tetragonal Al3Li4Sb2S2I3 (I-4m2, tetragonal) was studied in ML-r2SCAN+rVV10, where its bulk modulus equals 30.4 GPa.
crystalline Zr3MoN4/amorphous ZrO2, interfacial oxygen 4.5 nm⁻² was studied in ML-r2SCAN (remark: a learned potential made the glass; this method failed a lab check), where its metal gate effective work function equals 4.23 eV.
Within ML-r2SCAN, orthorhombic LaGaMgSiN4 (Pnma, orthorhombic) is found to have a r2SCAN electronic dielectric constant of 5.68.
Within ML-r2SCAN+rVV10, the single-layer GaTe/PdBi2 interface is found to have a work of separation without relaxation of 0.27 J/m².
the single-layer PbI2/Zn (10-10) interface was studied in ML-r2SCAN+rVV10, where its work of separation without relaxation equals 0.25 J/m².
Within ML-HSE06+SOC, the junction between In0.1875Al0.125Ga0.6875As and Al0.8125Ga0.1875As0.75Sb0.25, coherently strained to (001)-oriented InP (remark: this method failed a lab check) is found to have a ΔEv (In0.1875Al0.125Ga0.6875As relative to Al0.8125Ga0.1875As0.75Sb0.25) of 0.13 eV.
Within ML-r2SCAN+rVV10, non-crystalline SnO2-MgO-SiO2 (molar ratio 53:27:20) (remark: a learned potential made the glass) is found to have a formation energy E_f of -2.25 eV/atom.
Within ML-r2SCAN, the Si_Co + Co_Si antisite pair in orthorhombic ordered Co2Ge0.5Si0.5 (Pbam, orthorhombic) (charge: 0) is found to have a close anti-site pair energy of 1.47 eV.
the junction between AlAs0.5P0.25Sb0.25 and In0.375Ga0.625As0.125P0.875, coherently strained to (001)-oriented GaAs was studied in ML-HSE06+SOC (remark: this method failed a lab check), where its ΔEc (In0.375Ga0.625As0.125P0.875 relative to AlAs0.5P0.25Sb0.25) equals 0.13 eV.
Fe4GeO8 (C2/m) was studied in ML-r2SCAN, where its electronic dielectric constant equals 5.20.
Within ML-r2SCAN, tetragonal Pd2As2O7 (P4mm, tetragonal) is found to have a hole effective mass of 4.1 m0.
The (012) surface plane of monoclinic PrSbO4 (P2_1/c, monoclinic) was studied in an ML model of the study of adsorption in HSE06+D4 (starting from r2SCAN's structures), where its ΔE_ads(COOH) at the HSE06-D4 level equals -0.67 eV.
Within ML-r2SCAN with HSE06 band edges, a TaC/Ga2AsSb (110) Schottky junction (remark: this method failed a lab check) is found to have an n-type barrier height of -0.03 eV.
Within ML-r2SCAN, crystalline Al3Co/amorphous ZrO2 (remark: a learned potential made the glass) is found to have an ideal work of separation with unrelaxed surfaces of 2.11 J/m².
Within ML-HSE06, monoclinic molybdenum oxytribromide (P2_1/c, monoclinic) is found to have an electronic dielectric constant of 4.36.
rhombohedral V2O9P2 (R-3m, rhombohedral) was studied in ML-r2SCAN+U and HSE06, where its static dielectric constant κ equals 9.5.